Estimates, from a fitted model

ML-estimated Debye temperature [kelvin]:
Co1.83Fe0.17CrGa: 390
CeSi2Nb1.6Mo0.4C (space group P4/mmm, #123): 410
Sn2K2Sb2O: 170
TmGeIr: 290
Co1.24Ru0.01Ge: 400
ZrCa0.5Ba0.5FeO4: 470
Ir2Ag3RbS5: 180
NdAlSb2 (space group I41/amd): 240
SrAg3Sb3S7: 200
Sn2Ni2K: 200
NiVBa2S6: 250
TaTe0.1Se1.9: 190
Fe0.2Rh1.8: 440
V2.1Cr0.9Ga: 440
IrO3 (iridium trioxide): 430
BiCo2S2: 260
Mn2NiSi2 (space group I4/mmm, #139): 480
CeNi0.8Ir0.0812Sb1.9488 (space group P4/nmm, #129): 240
Pd0.85Ta1.4P0.6Se4: 190
Ru3Ni10Ca4: 330
N7In: 250
Ga0.3P0.7: 400
ZnNiS2O6: 400
CdPd1.2Au0.05P: 220
La2Tb13: 160
PtCaBa3O6: 330
HfGe3: 360
Nb8Ga41: 330
La0.6Nd0.4 (space group P63/mmc, #194): 150
HfAl1.63Cu0.37: 370
Ti2Zr: 300
Nb0.5Hf0.5: 160